Estimates, from a fitted model

Columns: ML-estimated characteristic Debye temperature [K]; ML-estimated melting point T_m [K]
Cr$_{3}$Zr$_{2}$S$_{2}$ (space group R$\bar{3}$m) 420 1917
LaRu$_{4}$Se$_{12}$ 290 1411
Nb$_{0.8}$Y$_{0.2}$ 220 1938
Ni$_{0.6}$Pd$_{0.4}$ 360 1596
PdBi$_{0.39}$Pb$_{1.61}$ 150 773
RhAs$_{2.67}$P$_{0.25}$ 370 1371
La$_{1.92}$Dy$_{0.08}$Fe$_{17}$C$_{1.77}$ (space group R$\bar{3}$m) 370 1501
Mo0.768Ti0.032B1.88Si0.12 (space group P6/mmm) 780 2445
BaIr$_{4}$In$_{2}$O$_{4}$ 260 1732
Yb3Cr7Se8S6 260 1484
BGa$_{3}$Ag$_{2}$ 260 740
GaCu$_{0.8}$Tl$_{0.2}$Se$_{2}$ 240 1148
GeAu 180 680
LaPW 270 2128
Ge$_{12}$Sn$_{7}$Pr$_{2}$ 250 790
CaNb$_{2}$Ru$_{2}$W 300 1907